Q: What does an ML model of a learned potential give for a-Si0.55La0.45O1.78?
A: The density (d) is 4.31 g/cm3.